Learned estimates of DFT results for known or invented materials (not simulated directly).

We ran ML-r2SCAN on tetragonal Al6 Ca1 Nb1 (space group P4/mmm) and found that its C12 is 50 GPa. When orthorhombic Sr1 Te3 Zr1 (space group Pnma) is calculated with ML-r²SCAN+rVV10, the energy distance from the lowest conduction band to the next is 0.00 eV. When tetragonal Au3 Ru1 Y4 (space group P4/mmm) is calculated with ML-r2SCAN, the reflectivity at 650 nm is 52.1 %. When tetragonal Bi2 Rh4 Sc1 Sn3 (space group P-4m2) is calculated with ML-r2SCAN, the bulk modulus divided by modulus of rigidity is 3.42.